Pd3Zn10 intermetallic (P63/mmc, no. 194), neutral missing Pd atom, in the palladium-rich limit / ML-r2SCAN meta-GGA / ΔM_tot: 0.00 μB
Zr2Ir2Mg intermetallic (Immm, no. 71) / ML-r2SCAN meta-GGA / reflectance R(λ_dip): 43.7 %